Machine-learning estimates, not calculations

pyrite-type palladium diantimonide (110) on rock-salt protactinium nitride (111); estimated r²SCAN+rVV10; separation work 2.96 J/m2
Pm-3m FeRh(110) on Pnma Sr2Si(001); estimated r²SCAN+rVV10 (remark: this method failed a lab check: work of separation); separation work 1.97 J/m2